| formula | space group | system | theory | remark | result |
|---|---|---|---|---|---|
| IrCr2S6 | P-1 | - | ML-r2SCAN+rVV10 | - | 66 component of the elastic stiffness tensor in Voigt notation 22.1 GPa |
| SrCoInCl5 | C2/c | - | ML-r2SCAN+U+rVV10 | - | predicted direct band gap 3.12 eV |
| Ca2NF | P1 | at 300 K | ML-r²SCAN | - | κ-weighted median phonon relaxation time 4.2 ps |
| Ta2Se | P6_3/mmc | - | ML-r²SCAN | - | incompressibility K 121 GPa |
| PrMnO4(100) surface | P2_1/c | from the bulk band edges | ML-r²SCAN | 4f levels left out | EA 4.80 eV |
| MgZn12Pb8Au3 | Cmcm | - | ML-r²SCAN | - | imaginary permittivity ε″ at 633 nm 31.7 |
| MnAsSe4 | P2/m | - | ML-r2SCAN+rVV10 | - | mass per unit volume 5.56 g/cc |
| Ba2Zn3Y4Ge | P-4m2 | - | ML-r²SCAN | - | interband contribution to ε2 at 1.5 eV 19.4 |